These calculated values have been blurred a little, so none is exact.

Q: What is the approximate r2SCAN meta-GGA energy relative to the main interface site (in place of Si, in the first atomic layer of Si) for substitutional Mg on the Si site at the GaP/Si(001) interface (1.69×10¹⁴ per cm²)? A: -0.01 eV.
Approximate r2SCAN meta-GGA energy relative to the main interface site (in place of P, in the sixth atomic layer of InP) for C in place of As or P at the interface of In0.5Ga0.5As on InP(001) (1.43×10¹⁴ per cm²): 0.23 eV.
The approximate HSE06 hybrid DFT data give the energy relative to the main interface site (in place of Ge, in the first atomic layer of Si0.5Ge0.5) for selenium occupying Ge or Si lattice sites at the interface of Si$_{0.5}$Ge$_{0.5}$ on (110)-oriented silicon (1.19×10¹⁴ per cm²) (remark: the alloy is an ordered stand-in) as about 0.00 eV.
For interstitial O at the Ge/Si$_{0.25}$Ge$_{0.75}$(001) interface (1.59×10¹⁴ per cm²) (remark: the alloy is an ordered stand-in), we find the approximate HSE06 hybrid DFT energy relative to the main interface site (as an interstitial, in the interior of Si0.25Ge0.75) to be 0.03 eV.
Here the energy relative to the main interface site (in place of As, in the interior of In0.5Al0.5As) for substitutional Se on the As site at the In$_{0.5}$Al$_{0.5}$As/In$_{0.5}$Ga$_{0.5}$As(001) interface (1.44×10¹⁴ per cm²) is given by approximate HSE06 hybrid DFT as about 0.1 eV.
For sulfur replacing germanium or silicon at the interface between the Ge layer and the Si$_{0.25}$Ge$_{0.75}$(001) substrate (1.59×10¹⁴ per cm²) (remark: the alloy is an ordered stand-in), approximate r2SCAN meta-GGA gives the energy relative to the main interface site (as an interstitial, in the interface) as about -0.05 eV.
Our approximate r2SCAN meta-GGA estimate of the energy relative to the main interface site (in place of Ga, in the interior of Al0.5Ga0.5As) for In in place of Al or Ga at the interface of Al0.5Ga0.5As on GaAs(001) (1.56×10¹⁴ per cm²) is -0.06 eV.
Approximate r2SCAN meta-GGA predicts the energy relative to the main interface site (in place of Si, in the first atomic layer of Si0.5Ge0.5) for gallium occupying Ge or Si lattice sites at the interface of Si$_{0.5}$Ge$_{0.5}$ on (110)-oriented silicon (1.19×10¹⁴ per cm²) (remark: the alloy is an ordered stand-in) to be 0.12 eV.
Note that the approximate HSE06 hybrid DFT energy relative to the main interface site (in place of Ge, in the second atomic layer of Si0.5Ge0.5) for Si$_{0.5}$Ge$_{0.5}$ on Ge(001) with a substitutional As impurity (Ge or Si site) at the interface (1.55×10¹⁴ per cm²) (remark: the alloy is an ordered stand-in) is 0.0 eV.
For reference, the approximate r2SCAN meta-GGA energy relative to the main interface site (in place of Ge, in the interior of Ge) for Ga in place of Ge or Si at the interface of Ge on Si(110) (1.59×10¹⁴ per cm²) is about 0.00 eV.
The approximate r2SCAN meta-GGA value of the energy relative to the main interface site (in place of Ga, in the interior of GaAs) for Zn replacing Al or Ga at the interface of Al$_{0.25}$Ga$_{0.75}$As grown on GaAs(001) (1.56×10¹⁴ per cm²) is about 0.0 eV.
The short answer is that the approximate r2SCAN meta-GGA energy relative to the main interface site (in place of Si, in the interior of Si0.5Ge0.5) for indium occupying Ge or Si lattice sites at the interface of Si$_{0.5}$Ge$_{0.5}$ on (111)-oriented silicon (1.95×10¹⁴ per cm²) (remark: the alloy is an ordered stand-in) is -0.04 eV.
What does approximate r2SCAN meta-GGA give for the energy relative to the main interface site (as an interstitial, in the interior of Si) of the Ge/Si(111) heterojunction with O incorporated interstitially at the interface (1.95×10¹⁴ per cm²)? -0.04 eV.
The approximate r2SCAN meta-GGA result for the energy relative to the main interface site (in place of As, in the eighth atomic layer of GaAs) of substitutional P on the As site at the Al$_{0.25}$Ga$_{0.75}$As/GaAs(001) interface (1.56×10¹⁴ per cm²) is 0.02 eV.
The energy relative to the main interface site (in place of Si, in the first atomic layer of Si) that approximate HSE06 hybrid DFT assigns to Sb in place of Ge or Si at the interface of Ge on Si(001) (1.69×10¹⁴ per cm²) is about 0.04 eV.
The approximate r2SCAN meta-GGA result for the energy relative to the main interface site (in place of Ga, in the fifth atomic layer of GaN) of Mn replacing Ga or In at the interface of In$_{0.25}$Ga$_{0.75}$N grown on GaN(0001) (2.85×10¹⁴ per cm²) (remark: a nearly equal site gives another shift) is 0.16 eV.
As for substitutional Te on the N site at the Al$_{0.25}$Ga$_{0.75}$N/GaN(0001) interface (2.85×10¹⁴ per cm²), the energy relative to the main interface site (in place of N, in the interior of Al0.25Ga0.75N) with approximate r2SCAN meta-GGA comes out at about 0.3 eV.
